Estimated by a model fitted to DFT

Fd-3m LaNi2(100) on Im-3m Li(110) | ML-estimated r²SCAN+rVV10 | work of separation per unit area: 1.52 J m⁻²
Cu(001)–La-terminated La2SiO5(010) interface | ML-estimated r²SCAN+rVV10 (remark: this method failed a lab check: a work of adhesion's change between two substrates) | interface separation energy: 0.96 J m⁻²
GdAlO3(001) [Pnma] grown on ScAlO3(001) [Pnma] | ML-estimated r²SCAN+rVV10 | work of separation per unit area: 3.55 J m⁻²
Ca(001)–TiSi(110) interface | ML-estimated r²SCAN+rVV10 (remark: this method has passed no lab check, and failed one on pairs that react) | interface separation energy: 1.82 J m⁻²